| formula | space group | system | functional | remark | result |
|---|---|---|---|---|---|
| SrPbCdO2Br2 | Cm, #8 | (100) slab, from the bulk band edges | ML-r²SCAN | - | ionization energy 6.36 eV |
| Zn2V2O7 | C2/m, #12 | - | ML-r²SCAN | - | static ε_r 23.8 |
| Cr47FeC48 | P-62m, #189 | (10-10) slab | ML-r²SCAN | - | ΔE_F* (r2SCAN) -1.50 eV |
| 3C-SiC/a-SiO1.71N0.19 interface | - | - | ML-r2SCAN with hybrid band edges | a learned potential made the glass; this method failed a lab check | conduction-edge offset (Si1O1.71N0.19 minus 3C-SiC) 3.68 eV |
| MgMo3F20 | P2_1/c, #14 | - | ML-HSE | - | high-frequency dielectric constant 2.23 |
| I-42d AgGaTe2(110) on R-3c LaAlO3(11-20) | - | - | ML-r2SCAN+rVV10 with HSE06 band edges | - | valence band offset of AgGaTe2 with respect to LaAlO3 3.04 eV |
| R-3m PtCoO2(0001) on I41/amd HfSiO4(110) | - | - | ML-r2SCAN+rVV10 with HSE06 band edges | this method failed a lab check | Schottky barrier Φ_n 3.32 eV |
| HfTi3C2 | P6_122, #178 | - | ML-GGA-PBEsol | - | compression modulus 162 GPa |
| Mn3Sb | Cmcm, #63 | - | ML-r²SCAN | - | Drude plasma energy ħΩ_p 2.54 eV |
| orthorhombic Ag2BaSnS4(010) on a cubic CdS(100) substrate | - | - | ML-r2SCAN+rVV10 with HSE06 band edges | - | valence band offset of Ag2BaSnS4 with respect to CdS 1.54 eV |
| GaN/a-Ga0.8La0.2O1.2 interface | - | - | ML-r2SCAN with hybrid band edges | a learned potential made the glass; this method failed a lab check | conduction-edge offset (Ga0.8La0.2O1.2 minus GaN) 0.66 eV |
| RbZn2F6 | P-31m, #162 | - | ML-r²SCAN | - | formation enthalpy -2.43 eV/atom |